Machine-learning estimates, not calculations

With surrogate r2SCAN+rVV10, we obtain for a film of SnO(001) on InAs(100) an ideal work of separation (W$_{sep}$) of 0.44 J/m².
With surrogate r2SCAN+rVV10, we obtain for a film of Pd(111) on Ta$_{2}$N(11-2-1) an ideal work of separation (W$_{sep}$) of 4.63 J/m².
With surrogate r2SCAN+rVV10, we obtain for a film of RbLuS$_{2}$(0001) on BaO$_{2}$H$_{2}$(001) an ideal work of separation (W$_{sep}$) of 0.49 J/m².
Calculations on a film of NbGa$_{3}$(001) on Ir(111) with surrogate r2SCAN+rVV10 yield an ideal work of separation (W$_{sep}$) of 4.75 J/m².
With surrogate r2SCAN+rVV10, we obtain for a film of LaRh$_{2}$(111) on hexagonal Co(10-11) an ideal work of separation (W$_{sep}$) of 3.05 J/m².
With surrogate r2SCAN+rVV10, we obtain for Pm-3m Ba3SnO(110) on P63/mmc V2AlC(0001) an ideal work of separation (W$_{sep}$) of 1.34 J/m².
With surrogate r2SCAN+rVV10, we obtain for a film of Ta$_{2}$O$_{5}$(100) on Ge$_{2}$As$_{2}$Te$_{5}$(0001) an ideal work of separation (W$_{sep}$) of 0.34 J/m².
Calculations on a film of Ti$_{2}$O(10-10) on TaTe$_{2}$(20-1) with surrogate r2SCAN+rVV10 yield an ideal work of separation (W$_{sep}$) of 2.13 J/m².